Machine-learning estimates, not calculations

crystal, space group, system, theory, remark, E_C − ε(+1/-1) [eV]
zinc-blende GaAs, F-43m, La on Ga's site next to a vacancy of As, ML-estimated HSE06, shallow levels aren't counted, 0.58